Within ML-r2SCAN+rVV10 with HSE06 band edges, the Mo2C(010)/Cu2GeSe3(010) contact (remark: this method failed a lab check) is found to have an electron barrier height of -0.01 eV.
Pt(111) on WB(112) (α-MoB structure) was studied in ML-r2SCAN+rVV10 (remark: this method failed a lab check), where its ideal work of separation equals 4.37 J/m2.
Sr and Pb on each other's sites in Hf5SrPb3 (P63/mcm) (charge: 0) was studied in ML-r²SCAN, where its formation energy of a close antisite pair equals 2.34 eV.
the InAlSb (In fraction 0.8125)/AlAsSb (Sb fraction 0.75) interface, pseudomorphic on In0.4375Al0.5625Sb(001) was studied in ML-HSE06 with spin–orbit coupling (remark: this method failed a lab check), where its VBO (In0.8125Al0.1875Sb relative to AlAs0.25Sb0.75) equals 0.34 eV.